Output of a DFT surrogate for materials that may not exist (not calculations).

amorphous Ca51Y32Pd17 oxide / ML-r2SCAN meta-GGA (remark: a learned potential made the glass) / static dielectric constant ε0 15.5
CuMn₂O₃ (C2/m) / ML-r²SCAN and HSE06 / ε∞ 5.46